tetragonal PrSF(001)/tetragonal Ca4Sb2O(001), coincidence cell 2
functional: ML-r2SCAN+rVV10
remark: this method failed a lab check
work of separation: 0.66 J/m²

InSe(0001) [P-6m2]/orthorhombic BiVO4(001)
functional: ML-r2SCAN+rVV10
remark: this method failed a lab check
work of separation: 0.27 J/m²

β′-TaRu(111)/hexagonal MoS2(0001)
functional: ML-r2SCAN+rVV10
remark: this method failed a lab check
work of separation: 1.78 J/m²

hexagonal BaAg5(0001)/tetragonal Ba2HfS4(001)
functional: ML-r2SCAN+rVV10
remark: this method failed a lab check
work of separation: 0.84 J/m²

orthorhombic PtSi(011)/orthorhombic SrSn(010)
functional: ML-r2SCAN+rVV10
remark: this method failed a lab check
work of separation: 1.56 J/m²

fcc Au(100)/fcc Cu(111)
functional: ML-r2SCAN+rVV10
remark: this method failed a lab check
work of separation: 2.95 J/m²

cubic Nb3Al2C(110)/hexagonal CdSe(10-10)
functional: ML-r2SCAN+rVV10
remark: this method failed a lab check
work of separation: 1.65 J/m²

P-3m1 CaCd2P2(10-11) on R-3m KDyS2(10-14)
functional: ML-r2SCAN+rVV10
remark: this method failed a lab check
work of separation: 0.74 J/m²

orthorhombic Pd2B(101)/antiperovskite Sr3BiN(110)
functional: ML-r2SCAN+rVV10
remark: this method failed a lab check
work of separation: 1.42 J/m²

hexagonal LaGa2(10-12)/tetragonal Ti5Si4(001)
functional: ML-r2SCAN+rVV10
remark: this method failed a lab check
work of separation: 2.71 J/m²

cubic InP(110)/hexagonal InGaO3(0001)
functional: ML-r2SCAN+rVV10
remark: this method failed a lab check
work of separation: 0.90 J/m²

monoclinic Nb6C5(110)/hexagonal Si3N4(0001), coincidence cell 2
functional: ML-r2SCAN+rVV10
remark: this method failed a lab check
work of separation: 3.55 J/m²

Pmn21 Cu2HgSiS4(010) on Fm-3m CaTe(100)
functional: ML-r2SCAN+rVV10
remark: this method failed a lab check
work of separation: 0.40 J/m²

orthorhombic Ag2SO4(111)/cubic Ag2O(110)
functional: ML-r2SCAN+rVV10
remark: this method failed a lab check
work of separation: 1.19 J/m²

CsCl-type NdHg(100)/rock-salt NiO(100)
functional: ML-r2SCAN+rVV10
remark: this method failed a lab check
work of separation: 2.64 J/m²

P-3m1 Sc2C(0001) on Pnma PtSi(011)
functional: ML-r2SCAN+rVV10
remark: this method failed a lab check
work of separation: 3.39 J/m²